ML estimates for materials that may not exist:

We ran ML-r2SCAN on a dilute Al solute in face-centered cubic Au and found that its heat of solution from its element is -0.8 eV.